Estimates from a network trained on simulations (not calculations):

Calculations on Si16Sn7GeS48 (space group P3, no. 143) with ML-r2SCAN+rVV10 yield a formation energy of -0.6 eV/atom.